Machine-learning estimates for materials that may not exist (not first-principles results):

cubic ZnS (110) covered by cubic Ba₃SnO (110)
functional: ML-r2SCAN+rVV10 with HSE06 band edges
remark: this method failed a lab check
electron barrier: 0.64 eV

P6/mmm SrAg5(0001) on F-43m ZnS(110)
functional: ML-r2SCAN+rVV10 with HSE06 band edges
remark: this method failed a lab check
electron barrier: 1.42 eV

Cmcm YGe3(010) on Fm-3m Na2Se(110), fit 2
functional: ML-r2SCAN+rVV10 with HSE06 band edges
remark: this method failed a lab check
electron barrier: 0.35 eV

cubic LuNiSb (110) covered by orthorhombic CoB (001)
functional: ML-r2SCAN+rVV10 with HSE06 band edges
remark: this method failed a lab check
electron barrier: 0.24 eV

trigonal MgI₂ (0001) covered by face-centered cubic Ag (111)
functional: ML-r2SCAN+rVV10 with HSE06 band edges
remark: this method failed a lab check
electron barrier: 1.02 eV

triclinic In₄Sn₃O₁₂ (001) covered by TiSi₂ (010) (Cmcm)
functional: ML-r2SCAN+rVV10 with HSE06 band edges
remark: this method failed a lab check
electron barrier: -0.60 eV

orthorhombic SrSnO₃ (001) covered by orthorhombic ScSi (111)
functional: ML-r2SCAN+rVV10 with HSE06 band edges
remark: this method failed a lab check
electron barrier: -0.16 eV

Im-3m Nb(110) on Fd-3m C(100)
functional: ML-r2SCAN+rVV10 with HSE06 band edges
remark: this method failed a lab check
electron barrier: 4.16 eV

tetragonal LaCuOSe (102) covered by cubic ErSb (100)
functional: ML-r2SCAN+rVV10 with HSE06 band edges
remark: this method failed a lab check; 4f levels left out
electron barrier: 1.51 eV

cubic SrF₂ (111) covered by bct In (101)
functional: ML-r2SCAN+rVV10 with HSE06 band edges
remark: this method failed a lab check
electron barrier: 3.06 eV

cubic Si (110) covered by trigonal PtSe₂ (0001), lattice match 4
functional: ML-r2SCAN+rVV10 with HSE06 band edges
remark: this method failed a lab check
electron barrier: 0.39 eV

orthorhombic LiC (011) covered by tetragonal ZrAl₃ (001)
functional: ML-r2SCAN+rVV10 with HSE06 band edges
remark: this method failed a lab check
electron barrier: 0.62 eV

P4/mmm TiAl(101) on Cm AlGa3N4(010) [wurtzite (11-20)]
functional: ML-r2SCAN+rVV10 with HSE06 band edges
remark: this method failed a lab check
electron barrier: 1.23 eV

rhombohedral NaBiO₃ (0001) covered by cubic Ir (111)
functional: ML-r2SCAN+rVV10 with HSE06 band edges
remark: this method failed a lab check
electron barrier: -0.42 eV

trigonal AgScSe₂ (0001) covered by face-centered cubic Ag (110), lattice match 2
functional: ML-r2SCAN+rVV10 with HSE06 band edges
remark: this method failed a lab check
electron barrier: 0.79 eV

tetragonal BaSe₃ (001) covered by oP₁₀-CrB₄ (101), lattice match 2
functional: ML-r2SCAN+rVV10 with HSE06 band edges
remark: this method failed a lab check
electron barrier: 0.63 eV

P63/mmc V2AlC(0001) on Pnma Cs2S(100)
functional: ML-r2SCAN+rVV10 with HSE06 band edges
remark: this method failed a lab check
electron barrier: 2.75 eV

Im-3m Li(111) on P3121 B2O3(01-11)
functional: ML-r2SCAN+rVV10 with HSE06 band edges
remark: this method failed a lab check
electron barrier: 1.93 eV

cubic PbF₂ (110) covered by cubic Ir₃Ge₇ (110)
functional: ML-r2SCAN+rVV10 with HSE06 band edges
remark: this method failed a lab check
electron barrier: 1.99 eV

trigonal AgScSe₂ (101̄2) covered by cubic Laves phase PrMg₂ (100)
functional: ML-r2SCAN+rVV10 with HSE06 band edges
remark: this method failed a lab check; 4f levels left out
electron barrier: 0.27 eV

cubic Mg₂Sn (110) covered by cubic LaRu₂ (111)
functional: ML-r2SCAN+rVV10 with HSE06 band edges
remark: this method failed a lab check
electron barrier: 0.16 eV

hexagonal MoSe₂ (0001) covered by rhombohedral HgIn (112̄0)
functional: ML-r2SCAN+rVV10 with HSE06 band edges
remark: this method failed a lab check
electron barrier: 0.40 eV

BaRu₂O₂ (100) (I4₁/amd) covered by α-Al (110)
functional: ML-r2SCAN+rVV10 with HSE06 band edges
remark: this method failed a lab check
electron barrier: 0.51 eV

trigonal SrMg₂Sb₂ (101̄1) covered by hexagonal Re (101̄1), lattice match 4
functional: ML-r2SCAN+rVV10 with HSE06 band edges
remark: this method failed a lab check
electron barrier: 0.29 eV

B1 MgO (100) covered by cubic LaMg (100)
functional: ML-r2SCAN+rVV10 with HSE06 band edges
remark: this method failed a lab check
electron barrier: 1.92 eV

trigonal B₂O₃ (011̄1) covered by α-W (110)
functional: ML-r2SCAN+rVV10 with HSE06 band edges
remark: this method failed a lab check
electron barrier: 3.34 eV

rhombohedral MoS₂ (0001) covered by orthorhombic TiSi (210)
functional: ML-r2SCAN+rVV10 with HSE06 band edges
remark: this method failed a lab check
electron barrier: 0.43 eV

P4/mcc TaTe4(100) on P3221 SiO2(01-11)
functional: ML-r2SCAN+rVV10 with HSE06 band edges
remark: this method failed a lab check
electron barrier: 3.61 eV

trigonal ZrS₂ (0001) covered by TiAl3-type NbGa₃ (112)
functional: ML-r2SCAN+rVV10 with HSE06 band edges
remark: this method failed a lab check
electron barrier: 0.24 eV

cubic SrTiO₃ (100) covered by hexagonal LaCu₂ (101̄1)
functional: ML-r2SCAN+rVV10 with HSE06 band edges
remark: this method failed a lab check
electron barrier: 0.11 eV

α-BaCu₂Se₂ (100) covered by hexagonal NbSe₂ (0001)
functional: ML-r2SCAN+rVV10 with HSE06 band edges
remark: this method failed a lab check
electron barrier: 1.27 eV

cubic BaZrO₃ (100) covered by hexagonal Ta₂AlC (0001)
functional: ML-r2SCAN+rVV10 with HSE06 band edges
remark: this method failed a lab check
electron barrier: 0.78 eV